Learned estimates of DFT results for known or invented materials (not calculations).

When a missing oxygen atom in Ba₂LaMoO₆ in C2/m is calculated with ML-r2SCAN with HSE06 band edges (remark: further charges may be stable), the (+/0) level relative to the valence band maximum is 1.68 eV.
We ran ML-r2SCAN+rVV10 on the (2 1 1) face of CoRh₃ in Pm-3m and found that its E_vac − EF is 4.83 eV.
When the AlₓGa₁₋ₓN (x = 0.625)/InₓGa₁₋ₓN (x = 0.1875) heterojunction, pseudomorphic on GaN(10−10) is calculated with ML-HSE06+SOC (remark: this method failed a lab check), the hole barrier from Al₀.₆₂₅Ga₀.₃₇₅N into In₀.₁₈₇₅Ga₀.₈₁₂₅N is -0.53 eV.
We ran ML-DFT (r2SCAN) on the (1 2 3) face of Sr₂Pd₂In in Immm and found that its E_vac − EF is 3.04 eV.
We ran ML-DFT (r2SCAN) on amorphous Zr60Mo24Co11W5 (remark: a learned potential made the glass) and found that its density ρ is 7.94 g/cm³.
When Na₂ZnP₂O₇ (sodium zinc pyrophosphate) in P4₂/mnm is calculated with ML-hybrid DFT (HSE06), the predicted band gap Eg is 6.24 eV.
When the (0 2 1) face of Mn₃Pt in Pmmn is calculated with ML-DFT (r2SCAN), the r2SCAN-calculated adsorption energy E_ads for NH₃ is -0.93 eV.
When non-crystalline 45.6Ta₂O₅·29.8Y₂O₃·24.6HfO₂ is calculated with ML-r2SCAN with HSE06's shift (remark: a learned potential made the glass; this method failed a lab check), the predicted Tauc bandgap Eg is 4.91 eV.
When calcium vacancy diffusion in BiCa₂O₂(PO₄) in Pnma (ion charge: 2, path: the easiest) is calculated with ML-HSE06 on a learned potential's paths, the Em is 1.47 eV.
When monolayer MoSSe (Se side down) on PdTe2 is calculated with ML-r2SCAN+rVV10, the unrelaxed separation energy per unit area is 0.30 J m-2.
When ordered InAs₀.₉₃₇₅P₀.₀₆₂₅ in I-43m is calculated with ML-r2SCAN+rVV10, the conduction-band effective mass is 0.050 m_e.
When a copper-on-magnesium substitution in Mg₂Cd₂TeSe₃ in C2 is calculated with ML-r2SCAN+rVV10 with HSE06 band edges (remark: further charges may be stable), the (+/0) level relative to the valence band maximum is 0.21 eV.